Note: every value here is a machine-learned estimate of the named method's result; none was calculated or measured. Some random noise has been added.

We report the ML-HSE06 total neutral-cluster binding energy for the TeMg3V complex in Ge as 5.6 eV.
Question: For Tl(0001) on MgF2(101) (rutile structure) with 1.4e15 Cl atoms per square centimetre between them (remark: this method failed a lab check: a work of adhesion's change between two substrates), what is the interfacial work of separation (both surfaces relaxed, impurity retained by the one that binds it more strongly) in ML-r2SCAN+rVV10? Answer: 0.2 J/m².
Entry for the LaGa2/Si(001) heterointerface hosting substitutional C (remark: an idealized interface): ML-r2SCAN minimum segregation energy (interface minus semiconductor interior, at the most favourable site) = about -0.5 eV.
ML-r2SCAN | an interstitial Ag atom in the interfacial region of amorphous TaYO4/Si(001) (remark: an idealized interface; a learned potential made the glass) | dopant segregation energy (best interface site relative to the semiconductor interior, negative if the interface is preferred) | about -1.11 eV
Here the segregation energy (dopant energy at the best interface site minus that inside the semiconductor) for one Al atom in an interstitial position placed at the LaZn (relaxed from COD 9008827)-on-Si(001) interface (remark: an idealized interface) is given by ML-r2SCAN as about -3.6 eV.
